{"formula": "LiVSeS", "sg": "P63mc", "case": "(10-10) facet", "xc": "ML-r²SCAN", "ionization potential (IP) [eV]": 4.54}
{"formula": "BaAlSnH", "sg": "P3m1", "case": "(11-20) surface", "xc": "ML-r²SCAN+rVV10", "ionization potential (IP) [eV]": 3.93}
{"formula": "OsSnTe", "sg": "P21/c", "case": "(010) surface", "xc": "ML-r²SCAN+rVV10", "ionization potential (IP) [eV]": 4.80}
{"formula": "Li3YN2", "sg": "I-42d", "case": "(1 1 0) facet", "xc": "ML-r²SCAN", "ionization potential (IP) [eV]": 2.96}